# Surrogate-model predictions for materials that may not exist

When diffusion of interstitial Al in ordered AlSb0.125P0.875 in F-43m, no. 216 (ion charge: 3, path: the easiest) is calculated with ML-HSE06 on a learned potential's paths, the E_mig is 1.32 eV.